{"formula": "CaY2Cu2O6", "sg": "I4/mmm, No. 139", "xc": "ML-HSE06 hybrid DFT", "predicted band gap [eV]": 2.69}